# Approximate values from a learned model (not first-principles results)

Task: estimate the ML-r²SCAN result for a dilute Sc solute in Pd (Fm-3m).
Answer: solution enthalpy referenced to the pure solute element -3.69 eV

Q: What does ML-r²SCAN give for a dilute Ir impurity in ruthenium (P6<sub>3</sub>/mmc, no. 194)?
A: The solution enthalpy referenced to the pure solute element is -0.06 eV.